Neural-network predictions for materials that may not exist:

Calculations on Zr₂Pd₃As₄ (space group P2₁/m) with ML-r2SCAN+rVV10 yield an estimated band gap of 0.00 eV.
Calculations on Sr2ZrGeO6 (space group R-3) with ML-r2SCAN+rVV10 yield an estimated band gap of 4.95 eV.